Learned estimates of DFT results for materials that may not exist (not first-principles results)

Formula & Space group & Case & Method & Remark & Result \\
\hline
SnGe & P63mc & - & ML-r²SCAN & - & average linear thermal expansion coefficient at room temperature 6.2 ppm/K \\
Hf2CoFe3 & R-3m & (0001) surface & ML-r²SCAN & - & r²SCAN adsorption energy of COOH -2.66 eV \\
Ga5Pt6Al & R-3 & - & ML-r²SCAN & - & predicted energy band gap 0.00 eV \\
non-crystalline SiKLaOx (Si:K:La = 79:12:9) & - & - & ML-r2SCAN+rVV10 & a learned potential made the glass & energy of formation from the elements -3.02 eV atom⁻¹ \\
PdGeS2 & P42/m & (201) surface & ML-r²SCAN & - & valence band maximum below the vacuum level 5.63 eV \\
ZrCu3RhW31 & P4_2/mnm & migration of the copper interstitial, path: the easiest & ML-r2SCAN on a learned potential's paths & - & migration energy ΔE_m 0.63 eV \\
TlMo6Se6S2 & R-3 & - & ML-HSE06 & - & predicted energy band gap 0.00 eV \\
RaSr2O3 & P-3m1 & - & ML-r²SCAN & - & ε_∞ 3.70 \\
AgPdTe & P4/nmm & - & ML-PBEsol + SOC & - & intrinsic resistivity at 300 K 35.9 μΩ·cm \\
Cu13O7 & C2/m & - & ML-GW (G₀W₀@r2SCAN) & - & predicted energy band gap 0.76 eV \\
Cs2Al2Cd2In2Te13 & Pc & - & ML-r2SCAN+rVV10 & - & formation energy per atom -0.57 eV atom⁻¹ \\
Ca2PdF6 & P-3m1 & (0001) facet & ML-r2SCAN+U & - & valence band maximum below the vacuum level 7.48 eV \\
Zr5Mn2In4Ag & I4/mmm & - & ML-r²SCAN & - & intrinsic resistivity at 300 K 62 μΩ·cm \\
Ge/Ga0.4375Al0.5625P interface, (001) orientation, at the in-plane lattice constant of GaAs & - & - & ML-HSE06 + SOC & this method failed a lab check & conduction band lineup (Al0.5625Ga0.4375P measured from Ge) -0.21 eV \\
non-crystalline AlSiTaOx (Al:Si:Ta = 67:26:7) & - & - & an ML model of a learned potential & - & volumetric mass density 3.15 g cm⁻³ \\
amorphous SiO2/HfO2 with a mixed-oxide dipole layer (75% Ba, 25% In) & - & - & ML-r²SCAN & a learned potential made the glass; this method failed a lab check; the HfO2 is largely crystalline & ΔV_T -1.149 V \\
Sr2Y2O2Te3 & C2/m & at 300 K & ML-r²SCAN & - & k_L (no isotope scattering) 2.45 W/mK \\
CdS/ZnSe0.5S0.5 interface, (001) orientation, at the in-plane lattice constant of Zn0.1875Mg0.8125S & - & - & ML-HSE06 + SOC & this method failed a lab check & valence band lineup (CdS measured from ZnS0.5Se0.5) -0.30 eV \\
cubic SnTe(110) on top of SiC(100) [F-43m] & - & - & ML-r2SCAN+rVV10 with HSE06 band edges & - & valence band lineup (SnTe measured from SiC) 2.08 eV \\
Si2BP & Cc & O on P's site & ML-r2SCAN with HSE06 band edges & further charges may be stable & charge-state transition level (0/-) referenced to the VBM 0.90 eV \\
Rb2SrBeH6 & C2/m & - & ML-r²SCAN & - & effective mass of holes 1.80 m0 \\
non-crystalline SnGaHfOx (Sn:Ga:Hf = 73:14:13) & - & - & ML-r2SCAN+rVV10 & a learned potential made the glass & modulus of elasticity 133 GPa \\
P42/mbc PdSe(100) on R-3m Bi2Te3(0001) & - & - & ML-r2SCAN+rVV10 with HSE06 band edges & - & valence band lineup (PdSe measured from Bi2Te3) -0.11 eV \\
monolayer PdSe2 on MoSi2(110) & - & - & ML-r2SCAN+rVV10 & - & unrelaxed work of separation W_sep 2.11 J/m^2 \\
LaY2MgN & P4/mmm & - & ML-r²SCAN & - & rigidity modulus 45.3 GPa \\
Mg4BeHgTe6 & P-3m1 & - & ML-r2SCAN+rVV10 & - & electron effective mass m* 0.30 m0 \\
CrSi on Si(001), with segregated Sb & - & - & ML-r2SCAN with HSE06 band edges & this method failed a lab check & Schottky barrier to the conduction band 0.48 eV \\
non-crystalline Si–As–Te (33 at.% Si, 16 at.% As and 51 at.% Te) & - & - & ML-r2SCAN+rVV10 & a learned potential made the glass & modulus of elasticity 21.6 GPa \\
BaYCN3 & R-3m & (11-20) surface, from the bulk band edges & ML-r²SCAN & - & valence band maximum below the vacuum level 3.55 eV \\
Ni6Pd5Ge6 & Amm2 & - & ML-r²SCAN & - & rigidity modulus 48.4 GPa \\
Na2BaMgI6 & Pc & (310) surface & ML-r²SCAN & - & specific surface energy 0.18 J/m^2 \\
Mg0.25Zn0.75O/Al0.875Ga0.125N on AlN(0001) & - & - & ML-HSE06 + SOC & this method failed a lab check & conduction band lineup (Al0.875Ga0.125N measured from Mg0.25Zn0.75O) 1.28 eV \\